glassy SiAlBON (28.8 at.% Si, 5.8 at.% Al, 3.8 at.% B, 40.6 at.% O and 20.9 at.% N)
functional: ML-r²SCAN+rVV10
remark: a learned potential made the glass
formation energy: -2.22 eV/atom

glassy zinc tin aluminum oxide (Zn0.61Sn0.33Al0.06O1.36)
functional: ML-r²SCAN+rVV10
remark: a learned potential made the glass
formation energy: -1.75 eV/atom

glassy C-N-Si-Fe (24 at.% N, 24 at.% Si and 22 at.% Fe, balance C, ρ = 2.757 g/cm³)
functional: ML-r²SCAN+rVV10
remark: a learned potential made the glass
formation energy: -0.10 eV/atom

amorphous Zr58Y42 oxide
functional: ML-r²SCAN+rVV10
remark: a learned potential made the glass
formation energy: -3.76 eV/atom

glassy Fe-B-Co-P (32 at.% B, 19 at.% Co and 12 at.% P, balance Fe)
functional: ML-r²SCAN
remark: a learned potential made the glass
formation energy: -0.08 eV/atom

glassy Te-Ge-As-Se (37 at.% Ge, 13 at.% As and 7 at.% Se, balance Te)
functional: ML-r²SCAN+rVV10
remark: a learned potential made the glass
formation energy: 0.05 eV/atom

amorphous Si80Mg14Ca6 oxynitride with 50% N
functional: ML-r²SCAN+rVV10
remark: a learned potential made the glass
formation energy: -1.99 eV/atom

glassy Si0.759N0.241:H (17 at.% H, ρ = 2.455 g/cm³)
functional: ML-r²SCAN+rVV10
remark: a learned potential made the glass
formation energy: -0.18 eV/atom

amorphous Al90Si7Bi3 oxynitride with 46% N
functional: ML-r²SCAN+rVV10
remark: a learned potential made the glass
formation energy: -2.25 eV/atom

glassy SiSrON (33.9 at.% Si, 7.4 at.% Sr, 25.2 at.% O and 33.4 at.% N)
functional: ML-r²SCAN+rVV10
remark: a learned potential made the glass
formation energy: -1.92 eV/atom

amorphous Si54Mg40K6 oxide
functional: ML-r²SCAN+rVV10
remark: a learned potential made the glass
formation energy: -2.97 eV/atom

amorphous Zn85Ni15 oxide
functional: ML-r²SCAN+rVV10
remark: a learned potential made the glass
formation energy: -1.50 eV/atom

amorphous Fe72Ge21Al7 oxynitride with 66% N
functional: ML-r²SCAN+rVV10
remark: a learned potential made the glass
formation energy: -0.75 eV/atom

glassy lanthanum germanium niobium oxide (La0.6Ge0.22Nb0.18O1.79)
functional: ML-r²SCAN+rVV10
remark: a learned potential made the glass
formation energy: -3.19 eV/atom

glassy zirconium tin aluminum oxide (Zr0.49Sn0.33Al0.18O1.91)
functional: ML-r²SCAN+rVV10
remark: a learned potential made the glass
formation energy: -2.93 eV/atom

glassy ZnSiON (37.2 at.% Zn, 10.5 at.% Si, 40.8 at.% O and 11.5 at.% N)
functional: ML-r²SCAN+rVV10
remark: a learned potential made the glass
formation energy: -1.64 eV/atom

glassy Ga-Cr-H-N (34 at.% Cr, 22 at.% H and 8 at.% N, balance Ga, ρ = 2.372 g/cm³)
functional: ML-r²SCAN+rVV10
remark: a learned potential made the glass
formation energy: 0.11 eV/atom

melt-quenched amorphous Cu-Zr-Ni-B (36 at.% Zr, 17 at.% Ni and 7 at.% B, balance Cu)
functional: ML-r²SCAN
remark: a learned potential made the glass
formation energy: -0.16 eV/atom

glassy TeNaON (24.7 at.% Te, 23.8 at.% Na, 31.9 at.% O and 19.6 at.% N)
functional: ML-r²SCAN+rVV10
remark: a learned potential made the glass
formation energy: -1.03 eV/atom

amorphous Ti56Fe36Bi8 oxide
functional: ML-r²SCAN+rVV10
remark: a learned potential made the glass
formation energy: -2.79 eV/atom

glassy hafnium tellurium aluminum oxide (Hf0.67Te0.18Al0.15O1.925)
functional: ML-r²SCAN+rVV10
remark: a learned potential made the glass
formation energy: -3.18 eV/atom

glassy Se-Ge-As (40 at.% Ge and 19 at.% As, balance Se)
functional: ML-r²SCAN+rVV10
remark: a learned potential made the glass
formation energy: -0.07 eV/atom

amorphous Sb29Ge6Se40Te25
functional: ML-r²SCAN+rVV10
remark: a learned potential made the glass
formation energy: -0.10 eV/atom

glassy gallium zinc hafnium tin oxide (Ga0.53Zn0.33Hf0.09Sn0.05O1.405)
functional: ML-r²SCAN+rVV10
remark: a learned potential made the glass
formation energy: -2.07 eV/atom